Machine-learning estimates, not calculations

With ML-estimated r2SCAN+rVV10, we obtain for cubic ScPt3 (111)/hcp Er (0001) a work of separation of 4.18 J m-2.